Predictions of a model fitted to DFT for possibly hypothetical materials.

Bi$_{4}$In$_{2}$Te$_{9}$ in P-3c1 by ML-r2SCAN+rVV10 => isotropic average of the lattice thermal conductivity tensor at 300 K without isotopic disorder (phonon Boltzmann equation, r2SCAN meta-GGA) 0.65 W/(m·K)
Lu$_{2}$TiO$_{5}$ in C2/c, at 300 K by ML-r2SCAN => lattice thermal conductivity without isotope scattering 3.4 W/(m·K)
Sr3GaSb3 in Cmce, at 300 K by ML-r2SCAN+rVV10 => lattice thermal conductivity without isotope scattering 1.51 W/(m·K)
Ba$_{5}$Sn$_{2}$P$_{6}$ in Pbam, at 300 K by ML-r2SCAN+rVV10 => lattice thermal conductivity without isotope scattering 2.34 W/(m·K)
BaZrSi$_{4}$Ge$_{2}$O$_{15}$ in P2$_{1}$, at 300 K by ML-r2SCAN => lattice thermal conductivity without isotope scattering 2.26 W/(m·K)
Nb2O5 in C2/c, temperature: 300 by ML-r2SCAN+rVV10 => isotropic average of the lattice thermal conductivity tensor at 300 K without isotopic disorder (phonon Boltzmann equation, r2SCAN meta-GGA) 7.5 W/(m·K)
SiSb$_{2}$Te$_{3}$O$_{2}$ in Cm by ML-r2SCAN+rVV10 => isotropic average of the lattice thermal conductivity tensor at 300 K without isotopic disorder (phonon Boltzmann equation, r2SCAN meta-GGA) 1.44 W/(m·K)
Sr$_{2}$CdAs$_{2}$ in Cmc2$_{1}$, at 300 K by ML-r2SCAN => lattice thermal conductivity without isotope scattering 1.76 W/(m·K)
RbTe$_{3}$O$_{6}$F in R32, at 300 K by ML-r2SCAN => lattice thermal conductivity without isotope scattering 0.86 W/(m·K)
AgSbF6 in R-3, at 300 K by ML-r2SCAN => lattice thermal conductivity without isotope scattering 0.84 W/(m·K)
BaCa$_{4}$Te$_{5}$ in P4$_{2}$/nmc, at 300 K by ML-r2SCAN => lattice thermal conductivity without isotope scattering 3.7 W/(m·K)
Ce$_{2}$YPaO$_{8}$ in I-4m2, at 300 K by ML-r2SCAN => lattice thermal conductivity without isotope scattering 6.5 W/(m·K)
PtZrO$_{4}$ in Cc, temperature: 300 by ML-r2SCAN => isotropic average of the lattice thermal conductivity tensor at 300 K without isotopic disorder (phonon Boltzmann equation, r2SCAN meta-GGA) 13.8 W/(m·K)
K$_{3}$SbO$_{3}$ in P2$_{1}$3, at 300 K by ML-r2SCAN+rVV10 => lattice thermal conductivity without isotope scattering 0.85 W/(m·K)
LaAsO4 in I41/amd, temperature: 300 by ML-r2SCAN => isotropic average of the lattice thermal conductivity tensor at 300 K without isotopic disorder (phonon Boltzmann equation, r2SCAN meta-GGA) 9.3 W/(m·K)
CsKC$_{8}$N$_{6}$ in P-31m, at 300 K by ML-r2SCAN => lattice thermal conductivity without isotope scattering 0.86 W/(m·K)